Estimates, from a fitted model

ML-estimated band gap [electron volts]:
Pr$_{13}$Tb$_{3}$O$_{24}$ = 4.2
Rb$_{3}$Pr$_{2}$CrCl$_{12}$ = 3.2
Nd$_{2}$HfS$_{4.85}$Se$_{0.15}$ = 1.6
Ba0.8Ca0.2HfN2 = 2.1
Rb3Sb2F9 = 5.1
Rb2AlGaSe4 = 2.9
Ga0.26In0.74As0.67Sb0.33 = 0.34
Er$_{2}$SrNiS$_{5}$ = 1.3
orthorhombic BiSeI$_{0.8}$Br$_{0.2}$ (Pnma) = 1.3
Sb$_{0.1}$Si$_{0.9}$ = 0.9
ordered CuPTe0.5Se4.5 = 1.5
I-42d VH6NO4 = 3.7
BaCSeO$_{3}$F$_{3}$ = 5.5
Sb$_{2}$Sn$_{3}$Te$_{6}$ = 0.35
AgBi0.98Ga0.02Se2 = 0.48
EuBi$_{0.98}$Y$_{0.02}$W$_{2}$O$_{9}$ = 3.7